## Ru3MgSi4 (P-1), (1-21)-oriented surface, from the bulk band edges
ML-r2SCAN results
ionization energy: 4.5 eV

## amorphous SiO2/HfO2 interface modified by a layer of terbium oxide
ML-r2SCAN results
remark: a learned potential made the glass; this method failed a lab check; the HfO2 is largely crystalline
threshold shift: -0.41 V

## Ir5TlS6 (P2_1/m), (100)-oriented surface
ML-r2SCAN+rVV10 results
surface energy: 0.5 J/m2

## In0.625Ga0.375As/GaSb on In0.625Al0.375As(001)
ML-HSE06 + spin-orbit coupling results
remark: this method failed a lab check
hole barrier from the first layer into the second: -0.8 eV

## ZnBeGe2As4 (I-4), B_{Ge} center, at the chemical potential limit most favorable to the defect
ML-r2SCAN with HSE06 band edges results
remark: further charges may be stable
formation energy with Fermi level in mid gap: 0.5 eV

## MgPd (Pm-3m), Pd migration by the interstitial mechanism, path: the easiest
ML-r2SCAN on a learned potential's paths results
migration barrier: 0.3 eV

## Zn in the Ni matrix (T = 900 K)
ML-r2SCAN results
free energy of segregation to grain boundaries: -0.2 eV

## Fr3BeF5 (I4/mcm)
ML-r2SCAN results
hole mass: 3 m_e

## CaGaSn2 (P4/mmm), (112) surface
ML-r2SCAN results
work function: 3.6 eV

## GeHfO4 (C2/c), (110)-oriented surface
an ML model of the study of adsorption in HSE06+D4 (starting from r2SCAN's structures) results
adsorption energy of NH3 by HSE06+D4: -1.3 eV

## Rh2AuTa (Pmmn), (031)-oriented surface
ML-r2SCAN results
work function: 4.9 eV

## Sn3La5Ge (P6_3/mcm)
ML-r2SCAN results
predicted band gap: 0.0 eV